This document contains no calculations or measurements, only machine-learned estimates of what each named method would give. Some random noise has been added.

The ML-predicted r2SCAN+rVV10 prediction for the relaxed interfacial work of separation of Ag(001) bonded to fluorite-type BaF2(111) with O at an areal density of 5.1 nm^-2 in between (remark: this method failed a lab check: a work of adhesion's change between two substrates) is about 0.6 J/m2.
Note on N at an interstitial site bound to the AsV cluster in Ge (remark: all defects neutral): interstitial trapping energy with ML-predicted HSE06 is 3.2 eV.
For a pair of adjacent defects in GaP (F-43m) comprising Cr substituting for Ga and Na on the Ga sublattice, the neutral binding energy (referenced to the two isolated neutral defects, positive if pairing is favoured) at the ML-predicted HSE06 level of theory is 0.7 eV.
Q: What is the ML-predicted HSE06 binding energy (drop in energy from two distant neutral defects to one neutral pair) for the F_As substitutional defect in the first coordination shell of one Mg atom in place of a host Al atom in AlAs (F-43m)? A: 2.37 eV.
For the pairing energy (isolated neutral defects minus neutral pair, positive if bound) of Zr at an interstitial site with an extra Ni atom between lattice sites as its nearest neighbour in BeO, ML-predicted HSE06 yields 1.0 eV.
Modelling a complex of C occupying one Te site and one As atom in place of a host Te atom at nearest-neighbour separation in ZnTe with ML-predicted HSE06, one finds that the defect-pair binding energy (all species neutral, positive for attraction) is -0.1 eV.
ML-predicted r2SCAN | an overlayer of Ag(111) on Ta-ended aluminium diboride-type TaB2(0001) with F at a coverage of 1 ML at the buried interface (remark: not checked against measurements) | relaxed work of separation | 0.5 J/m2
Result for the Ag_i defect located at the Si(001)/Ti3Cu4 boundary (remark: an idealized interface), ML-predicted r2SCAN level, segregation energy per atom (most stable interface position minus a position inside the semiconductor): -1.8 eV.
For reference, the ML-predicted HSE06 pair binding energy (energy of the isolated neutral defects minus that of the neutral pair) for the Sb-on-N substitution in the first coordination shell of the Br-on-N substitution in β-Si3N4 is 0.9 eV.
Next is Mg on the Ge sublattice next to a single Ru interstitial in GeO2 (P42/mnm), where ML-predicted HSE06 puts the binding energy (energy released when two neutral defects form a neutral pair) at about 4.9 eV.
ML-predicted HSE06 neutral complex binding energy for the Mo interstitial and one P atom in place of a host Sn atom on neighbouring sites in litharge-type SnO: 0.87 eV.
ML-predicted r2SCAN dopant segregation energy (best interface site relative to the semiconductor interior, negative if the interface is preferred) for one Cr atom in an interstitial position at the boundary between SiGe(001) and a film of Pt3Si (remark: an idealized interface): -1.9 eV.
